Output of a DFT surrogate (not first-principles results).

[ML-DFT-r2SCAN] K3Ga12H19RuPb (P-1): mean electron effective mass = 0.76 electron masses
[ML-r²SCAN+rVV10] amorphous Fe55Zr45 oxynitride with 70% N (remark: a learned potential made the glass): density = 5.65 g/cm³